Estimates for ideal, clean interfaces

KBr(100) [Fm-3m] covered by BaBr2(100) [Pnma]; ML-r2SCAN+rVV10; work of separation: 0.24 J/m²
film of Ti(0001) on V-terminated V2AlC(0001); ML-r2SCAN+rVV10 (remark: this method has passed no lab check, and failed one on pairs that react); work of separation: 5 J/m²